Estimated by a model fitted to DFT

At the ML-estimated r²SCAN+rVV10 level, Sn(110) deposited on V₂O₅(001) (remark: this method failed a lab check: work of separation) shows a work of separation of 0.99 J/m².

At the ML-estimated r²SCAN+rVV10 level, hexagonal C(0001) deposited on Fe₂O₃(01-12) (remark: this method failed a lab check: work of separation) shows a work of separation of 0.27 J/m².

At the ML-estimated r²SCAN+rVV10 level, LiNbO₂(0001) deposited on hexagonal Si₃N₄(10-10) shows a work of separation of 2.1 J/m².

According to ML-estimated r²SCAN+rVV10, Nb₅Te₄(110) deposited on FeAl₃Si₂(100) has a work of separation of 0.95 J/m².

At the ML-estimated r²SCAN+rVV10 level, β-Co(111) deposited on CuAlS₂(101) (remark: this method failed a lab check: work of separation) shows a work of separation of 1.61 J/m².

According to ML-estimated r²SCAN+rVV10, ScAl₃(100) deposited on CuAlTe₂(001) (remark: this method failed a lab check: work of separation) has a work of separation of 1.5 J/m².

According to ML-estimated r²SCAN+rVV10, PdHg(101) deposited on Ni₃Se₂(10-11) has a work of separation of 1.23 J/m².

At the ML-estimated r²SCAN+rVV10 level, IrSi(101) deposited on ZrGe₂(021) shows a work of separation of 2.16 J/m².

According to ML-estimated r²SCAN+rVV10, Co₂FeAl(110) deposited on MgO(100) (remark: this method failed a lab check: work of separation) has a work of separation of 0.81 J/m².

At the ML-estimated r²SCAN+rVV10 level, tetragonal BaTiO₃(100) deposited on Th₂N₂Te(102) shows a work of separation of 1.99 J/m².

At the ML-estimated r²SCAN+rVV10 level, ScSe(100) deposited on As₂Te₃(100) (remark: this method failed a lab check: work of separation) shows a work of separation of 0.57 J/m².

At the ML-estimated r²SCAN+rVV10 level, Fm-3m TaC(100) on Pm-3m HfRu(110) shows a work of separation of 3.44 J/m².

According to ML-estimated r²SCAN+rVV10, the HfN(110)/Ni(001) interface (remark: this method has passed no lab check, and failed one on pairs that react) has a work of separation of 4.02 J/m².

According to ML-estimated r²SCAN+rVV10, Ho(10-11) deposited on LaMg₂(110) has a work of separation of 1.99 J/m².

At the ML-estimated r²SCAN+rVV10 level, Ag(100) deposited on Na(110) shows a work of separation of 1.2 J/m².

At the ML-estimated r²SCAN+rVV10 level, BAsO₄(100) deposited on RbCl(100) shows a work of separation of 0.21 J/m².

At the ML-estimated r²SCAN+rVV10 level, Cr(110) on ZrSi(111) (FeB structure) (remark: this method has passed no lab check, and failed one on pairs that react) shows a work of separation of 3.43 J/m².

According to ML-estimated r²SCAN+rVV10, Ca(001) on GeO2(110) (rutile structure) (remark: this method failed a lab check: a work of adhesion's change between two substrates) has a work of separation of 2.59 J/m².

According to ML-estimated r²SCAN+rVV10, Pm-3m ZrRh3(111) on P6/mmm SrAg5(0001) has a work of separation of 2.93 J/m².

At the ML-estimated r²SCAN+rVV10 level, the W₅Si₃(101)/W(110) interface (remark: this method has passed no lab check, and failed one on pairs that react) shows a work of separation of 4.97 J/m².

At the ML-estimated r²SCAN+rVV10 level, LaMg(110) deposited on HfRu(110) shows a work of separation of 2.71 J/m².

According to ML-estimated r²SCAN+rVV10, V₅Si₃(100) deposited on KAs(001) (remark: this method failed a lab check: work of separation) has a work of separation of 1.4 J/m².

According to ML-estimated r²SCAN+rVV10, Fd-3m ScNi2(110) on Fm-3m Ir(100) has a work of separation of 5.32 J/m².

According to ML-estimated r²SCAN+rVV10, ZrIr₃(111) deposited on YPd₃(111) has a work of separation of 4.38 J/m².

At the ML-estimated r²SCAN+rVV10 level, Al(100) deposited on LiC(101) (remark: this method failed a lab check: work of separation) shows a work of separation of 0.42 J/m².

At the ML-estimated r²SCAN+rVV10 level, R-3m RbHoO2(0001) on Pnma SrY2O4(100) shows a work of separation of 1.01 J/m².

At the ML-estimated r²SCAN+rVV10 level, Sn(100) on NaTaO3(001) (orthorhombic perovskite structure) (remark: this method failed a lab check: a work of adhesion's change between two substrates) shows a work of separation of 0.49 J/m².

At the ML-estimated r²SCAN+rVV10 level, WSi₂(101) deposited on PtCoO₂(01-12) shows a work of separation of 2.6 J/m².

According to ML-estimated r²SCAN+rVV10, Ti₃Ge(101) deposited on HfRu(110) has a work of separation of 3.73 J/m².

At the ML-estimated r²SCAN+rVV10 level, Fe₃Al(110) deposited on BaPdS₂(010) (remark: this method failed a lab check: work of separation) shows a work of separation of 1.54 J/m².

According to ML-estimated r²SCAN+rVV10, SiO₂(001) (P4₁2₁2) deposited on GaF₃(10-14) has a work of separation of 2.03 J/m².

According to ML-estimated r²SCAN+rVV10, the PtSi(111)/Pb(111) interface (remark: this method has passed no lab check, and failed one on pairs that react) has a work of separation of 1.46 J/m².